Estimates for ideal, clean interfaces

surrogate r2SCAN+rVV10 gives 4H-CdBr2 (0001) with a H-phase Ti2AlN (0001) overlayer (remark: this method failed a lab check: work of separation) a work of separation (WoS) of 1.56 J/m^2.
surrogate r2SCAN+rVV10 gives trigonal Er2O2Se (0001) with a CuAu-type NbIr (110) overlayer (remark: this method failed a lab check: work of separation) a work of separation (WoS) of 2.11 J/m^2.